# Estimates from a network trained on simulations

## CdSnP2(101) [I-42d] with a Ca2V2O7(001) [P-1] overlayer
ML-r2SCAN+rVV10 results
remark: this method failed a lab check
work of separation: 0.5 J/m²

## GaAs1−xPx (x = 0.125)/AlAs1−xPx (x = 0.4375) heterojunction on a (001) AlAs0.875P0.125 substrate
ML-HSE06 with spin–orbit coupling results
remark: this method failed a lab check
hole barrier from the first layer into the second: 0.7 eV

## monoclinic cesium strontium yttrium arsenide (CsSr4YAs4) (C2/m), Se at the As position (Se_As)
ML-HSE06 results
remark: further charges may be stable
transition level above valence band (+1/0): 1.4 eV

## amorphous Zn47Ge22Sn21In10 oxide
ML-r2SCAN+rVV10 results
remark: a learned potential made the glass
density: 5.7 g/cm³

## hexagonal rhenium (P63/mmc), Al at infinite dilution
ML-r²SCAN results
heat of solution from its element: -0.2 eV

## Sb2Te3 monolayer contacted by Td-MoTe2
ML-r2SCAN+rVV10 results
unrelaxed work of separation: 0.3 J/m²

## trigonal strontium tin thorium fluoride (SrSnThF6) (P-31c)
ML-HSE06 results
predicted band gap: 1.4 eV

## KBrO3 (P21/m)
ML-r²SCAN results
bulk modulus: 22 GPa

## Na2PtO2(001) [Immm] with a Li2Te(111) [Fm-3m] overlayer
ML-r2SCAN+rVV10 results
remark: this method failed a lab check
work of separation: 0.7 J/m²

## LaTiSi (P4/nmm)
ML-r²SCAN results
energy of formation: -0.6 eV per atom

## I4/mmm In(001) on Fm-3m MnS(100)
ML-r2SCAN+rVV10 with HSE06 band edges results
remark: this method failed a lab check
electron barrier: 1.5 eV

## a-In2O3-ZnO-Ga2O3 (molar ratio 56.8:30.5:12.7)
ML-r²SCAN results
remark: a learned potential made the glass
static dielectric constant: 15

## LaNiPtGa2 (P4/nmm), (001) surface
ML-r²SCAN results
surface energy: 1.4 J/m²

## a-Al0.53Si0.47O1.24N0.33
an ML model of a learned potential results
density: 2.7 g/cm³

## cubic indium tin selenide (In4SnSe4) (Pa-3)
ML-r2SCAN+rVV10 results
hole mass: 1.1 m_e

## InxAl1−xP (x = 0.75)/In0.3125Ga0.6875As0.125Sb0.875 heterojunction on a (110) GaSb substrate
ML-HSE06 with spin–orbit coupling results
remark: this method failed a lab check
hole barrier from the first layer into the second: -0.9 eV

## monoclinic cesium tetrafluoroantimonate(III) (P21/m)
ML-r²SCAN results
electronic permittivity: 2.4

## HfO2(111) [Fm-3m] on an InGaP2(100) [P-4m2] [zincblende (110)] substrate
ML-r2SCAN+rVV10 with HSE06 band edges results
valence offset (film less substrate): -2.7 eV

## orthorhombic CaB2C6 (010) (Cccm)
ML-r2SCAN+rVV10 results
work function: 2.3 eV

## HfOs on a ZnO(000-1) substrate
ML-r²SCAN results
interface energy: -1.5 J/m²

## monoclinic ClS2AsF6 (100) (C2/m)
ML-r2SCAN+rVV10 results
surface energy: 0.1 J/m²

## Sc2Al2Sb2O9 (Pbam)
ML-HSE06 results
predicted band gap: 4.2 eV

## LuNbO4(010) [C2/c] with a SrCN2(01-12) [R-3m] overlayer
ML-r2SCAN+rVV10 results
remark: this method failed a lab check
work of separation: 0.8 J/m²

## trigonal Sn3As2PIr3 (0001) (P-31m)
ML-r²SCAN results
work function: 4.7 eV